Learned estimates of DFT results for materials that may not exist (not first-principles results)

[ML-r2SCAN] W [Im-3m], dilute Re solute: heat of solution from its element = 0.24 eV